| formula | space group | method | SOC-corrected cohesive energy [eV atom⁻¹] |
|---|---|---|---|
| Ba6Cd5In3Rh4 | Pmm2 | ML-DFT-r2SCAN | 2.94 |
| Li3La2Al2Ge4RuPt3 | R-3m | ML-DFT-r2SCAN | 4.61 |
| La2MgNi3P4 | P-4m2 | ML-DFT-r2SCAN | 4.72 |
| Sc2Fe3Pt3 | I213 | ML-DFT-r2SCAN | 5.32 |
| ScMgAgAu | F-43m | ML-DFT-r2SCAN | 3.62 |
| MoAs | I41md | ML-DFT-r2SCAN | 4.61 |
| Sr4Bi6O13 | P21/m | ML-r2SCAN+rVV10 | 4.36 |
| Cd2F2Br | C2/m | ML-r2SCAN+rVV10 | 2.85 |
| Hf3Si5 | P-62m | ML-DFT-r2SCAN | 5.70 |
| CoRhAu | C2/m | ML-DFT-r2SCAN | 4.41 |
| SrTa6Co4 | P-6m2 | ML-DFT-r2SCAN | 5.88 |
| ScCu3Sn2Ge3Rh21 | C2/m | ML-DFT-r2SCAN | 5.06 |
| BaTa2Ru3 | P4/mmm | ML-DFT-r2SCAN | 6.13 |
| Co5AgGa6 | Immm | ML-DFT-r2SCAN | 3.69 |
| Y11Ni17Ge3 | Pmm2 | ML-DFT-r2SCAN | 4.79 |
| Ti11VFe6Pt10 | P2/m | ML-DFT-r2SCAN | 5.52 |
| SrZnAgGePd | Cm | ML-DFT-r2SCAN | 3.25 |
| CoNiAs2 | Fm-3m | ML-DFT-r2SCAN | 3.90 |
| Na2HgGeTeSe3 | Cm | ML-r2SCAN+rVV10 | 2.76 |
| BaCa2Ir3 | P-4m2 | ML-DFT-r2SCAN | 4.53 |
| Zn4Ag15Sn | P4/mmm | ML-DFT-r2SCAN | 2.62 |
| Cs2SeS4 | C2/m | ML-r2SCAN+rVV10 | 3.08 |
| AgTi4Se8 | F-43m | ML-r2SCAN+rVV10 | 4.49 |
| WPt2Ag | Pm-3m | ML-DFT-r2SCAN | 5.27 |